{"compound": "Cs₂MoS₄ (010)", "space_group": "Pnma, #62", "system": "from the bulk band edges", "method": "ML-r²SCAN+rVV10", "VBM depth below vacuum [eV]": 5.73}
{"compound": "Ba₂LaAlO₅ (011)", "space_group": "P2₁/c, #14", "system": "from the bulk band edges", "method": "ML-HSE06", "VBM depth below vacuum [eV]": 4.90}
{"compound": "Sr₂ZnHfO₅ (130)", "space_group": "Cmc2₁, #36", "system": "from the bulk band edges", "method": "ML-r²SCAN", "VBM depth below vacuum [eV]": 4.69}
{"compound": "Rb4As2S5", "space_group": "Cm", "system": "(11-2) surface, from the bulk band edges", "method": "ML-r²SCAN+rVV10", "VBM depth below vacuum [eV]": 4.34}
{"compound": "AuTaO₄ (111)", "space_group": "P2/c, #13", "system": "from the bulk band edges", "method": "ML-r²SCAN", "VBM depth below vacuum [eV]": 7.19}
{"compound": "Tb2O3", "space_group": "C2/c", "system": "(10-1) surface, from the bulk band edges", "method": "ML-r²SCAN", "remark": "4f levels left out", "VBM depth below vacuum [eV]": 5.70}
{"compound": "BaHgTe2", "space_group": "R3m", "system": "(11-20) surface, from the bulk band edges", "method": "ML-HSE06", "VBM depth below vacuum [eV]": 4.79}
{"compound": "Mn₇Sb₂S₁₀ (312̄)", "space_group": "C2/m, #12", "system": "from the bulk band edges", "method": "ML-HSE06", "VBM depth below vacuum [eV]": 5.29}
{"compound": "BaAgVO₄ (101)", "space_group": "P2₁/m, #11", "system": "from the bulk band edges", "method": "ML-r²SCAN", "VBM depth below vacuum [eV]": 5.65}
{"compound": "HfSe₂ (100)", "space_group": "Pnnm, #58", "system": "from the bulk band edges", "method": "ML-r²SCAN", "VBM depth below vacuum [eV]": 5.90}
{"compound": "CdCN (010)", "space_group": "Pmmn, #59", "system": "from the bulk band edges", "method": "ML-r²SCAN", "VBM depth below vacuum [eV]": 4.98}
{"compound": "K₂GaAlO₄ (001)", "space_group": "P3̄m1, #164", "system": "from the bulk band edges", "method": "ML-r²SCAN", "VBM depth below vacuum [eV]": 2.21}
{"compound": "Ba₇Na₃Ca₇VAs₇F₅₅ (112̄0)", "space_group": "R3m, #160", "system": "from the bulk band edges", "method": "ML-r²SCAN+U", "VBM depth below vacuum [eV]": 5.76}
{"compound": "AgP10", "space_group": "P-1", "system": "(-111) surface, from the bulk band edges", "method": "ML-r²SCAN+rVV10", "VBM depth below vacuum [eV]": 5.17}
{"compound": "KNa7Co2O6", "space_group": "C2/m", "system": "(110) surface, from the bulk band edges", "method": "ML-r²SCAN+U", "VBM depth below vacuum [eV]": 2.53}
{"compound": "Ba₆Te₅Se (021)", "space_group": "C2/m, #12", "system": "from the bulk band edges", "method": "ML-r²SCAN+rVV10", "VBM depth below vacuum [eV]": 4.61}
{"compound": "BaV₂O₆ (0001)", "space_group": "P3̄1m, #162", "system": "from the bulk band edges", "method": "ML-r²SCAN", "VBM depth below vacuum [eV]": 3.93}
{"compound": "AlSi₂P (110)", "space_group": "I4̄2d, #122", "system": "from the bulk band edges", "method": "ML-HSE06", "VBM depth below vacuum [eV]": 5.58}
{"compound": "Mg2IrO5", "space_group": "Pnma", "system": "(101) surface, from the bulk band edges", "method": "ML-r²SCAN", "VBM depth below vacuum [eV]": 6.28}
{"compound": "Ba₄Ga₄GeSe₁₂ (112)", "space_group": "P4̄2₁c, #114", "system": "from the bulk band edges", "method": "ML-HSE06", "VBM depth below vacuum [eV]": 5.91}
{"compound": "YAg₃As₂S₈ (001)", "space_group": "C2/c, #15", "system": "from the bulk band edges", "method": "ML-HSE06", "VBM depth below vacuum [eV]": 6.51}
{"compound": "Cs₂SnH₆ (110)", "space_group": "Fm3̄m, #225", "system": "from the bulk band edges", "method": "ML-HSE06", "VBM depth below vacuum [eV]": 5.22}
{"compound": "SrI₂ (001)", "space_group": "Pnma, #62", "system": "from the bulk band edges", "method": "ML-r²SCAN+rVV10", "VBM depth below vacuum [eV]": 6.24}
{"compound": "NdB3O6", "space_group": "Pbcn", "system": "(102) surface, from the bulk band edges", "method": "ML-HSE06", "remark": "4f levels left out", "VBM depth below vacuum [eV]": 8.03}
{"compound": "ZnZrO₃ (0001)", "space_group": "R3m, #160", "system": "from the bulk band edges", "method": "ML-r²SCAN+rVV10", "VBM depth below vacuum [eV]": 6.51}
{"compound": "In₂SnSe₄ (112)", "space_group": "Pnma, #62", "system": "from the bulk band edges", "method": "ML-r²SCAN+rVV10", "VBM depth below vacuum [eV]": 5.55}
{"compound": "RbSrAsO3", "space_group": "P213", "system": "(312) surface, from the bulk band edges", "method": "ML-r²SCAN", "VBM depth below vacuum [eV]": 4.59}
{"compound": "Sr4Nb2O9", "space_group": "Pbcn", "system": "(100) surface, from the bulk band edges", "method": "ML-r²SCAN+U", "VBM depth below vacuum [eV]": 4.95}
{"compound": "Y(OH)3", "space_group": "P63/m", "system": "(20-21) surface, from the bulk band edges", "method": "ML-r²SCAN", "VBM depth below vacuum [eV]": 5.87}
{"compound": "YbZnCl5", "space_group": "C2/m", "system": "(20-1) surface, from the bulk band edges", "method": "ML-r²SCAN+rVV10", "VBM depth below vacuum [eV]": 7.93}
{"compound": "Ba₂SiO₄ (001)", "space_group": "Pnma, #62", "system": "from the bulk band edges", "method": "ML-HSE06", "VBM depth below vacuum [eV]": 5.04}
{"compound": "KNiBr₃ (112̄0)", "space_group": "P6₃/mmc, #194", "system": "from the bulk band edges", "method": "ML-r²SCAN+U+rVV10", "VBM depth below vacuum [eV]": 6.63}